Calculated results with some random noise added

Task: estimate the approximate HSE06 result for C on O's site next to a vacancy of O in α-Al2O3 in R-3c (remark: the host may rearrange around C_O–v_O(-2)).
Answer: Eb for C_O′′ + V_O^{×} → (C_O-V_O)′′ (positive means attraction) 0.8 eV

Task: estimate the approximate HSE06 result for the niobium–aluminum complex (Nb_Hf–Al_Hf) in monoclinic hafnium(IV) oxide.
Answer: Eb for Al_Hf′ + Nb_Hf^{×} → (Al_Hf-Nb_Hf)′ (positive means attraction) -0.03 eV

Task: estimate the approximate HSE06 result for the scandium–scandium complex (Sc_Zr–Sc_Zr) in baddeleyite (zirconium(IV) oxide) (remark: the host may rearrange around Sc_Zr(+1)).
Answer: Eb for Fermi level at the host's own trapped hole's level (positive means attraction) 0.67 eV

Task: estimate the approximate HSE06 result for the antimony–arsenic complex (Sb_Si–As_Si) in Si (elemental silicon).
Answer: Eb for As_Si^{•} + Sb_Si^{•} + e⁻ → (As_Si-Sb_Si)^{•} (positive means attraction) -0.27 eV